# Neural-network predictions for known or invented materials (not simulated directly)

| Compound | Space group | System | Functional | Ionization energy [eV] |
|---|---|---|---|---|
| YLuO3 | Pnma, #62 | (001) slab, from the bulk band edges | ML-r²SCAN | 5.5 |
| HgZnO2 | Cmcm, #63 | (010) slab, from the bulk band edges | ML-r²SCAN | 5.8 |
| HfSiO4 | I4_1/a, #88 | (103) slab, from the bulk band edges | ML-r2SCAN+U | 8.1 |
| TlBO3 | Pnma, #62 | (201) slab, from the bulk band edges | ML-HSE | 7.8 |